Rough figures, taken from calculations and perturbed at random.

Density functional theory with approximate HSE06 with spin–orbit coupling puts the conduction-band edge of ZnSe₀.₇₅Te₀.₂₅ above that of MgSe for the MgSe/ZnTe₀.₂₅Se₀.₇₅ interface (substrate: InP(001)) at about -0.42 eV.
Method: approximate DFT-HSE06; property: pairing energy (> 0 is attractive) for neutral defects; structure: the Sn–As complex (Sn_C–As_C) in diamond (carbon) (remark: As_C–Sn_C(0) may not be converged); value: -2.57 eV.
Turning to the vacancy–F complex (V_Hf–F_O) in zircon-type hafnium silicate, the approximate DFT-HSE06 (-/3-) thermodynamic transition level above the valence band edge amounts to 2.07 eV.
Property: work per unit area to separate the interface without relaxation; system: the amorphous Al₂O₃/crystalline Nb₃HfC₄ interface, with 7 interfacial O atoms per nm² (remark: a learned potential made the glass); approximate DFT-r2SCAN value: 2.25 J/m^2.
Note that the approximate DFT-r2SCAN ΔE_seg (deepest site) for Ru dissolved in Mo at 650 K is about -1.63 eV.
Based on approximate DFT-HSE06, the energy of the highest-lying transition state in which the impurity atom moves for Ge migration by the vacancy mechanism in ZrO2 (P21/c, monoclinic, on Zr's site, paired with a vacancy of Zr, charge -4) is estimated at about 2.41 eV.
For In0.125Ga0.875P/GaAs on GaAs(001), the approximate HSE06 with spin–orbit coupling valence-band edge of In₀.₁₂₅Ga₀.₈₇₅P above that of GaAs is about -0.23 eV.
Method: approximate DFT-HSE06; property: pairing energy (> 0 is attractive) for Si_Hf× + Ti_Hf× ⇌ (Si_Hf–Ti_Hf)×; structure: the Ti–Si complex (Ti_Hf–Si_Hf) in o-hafnium oxide (Pca2₁); value: about 0.5 eV.
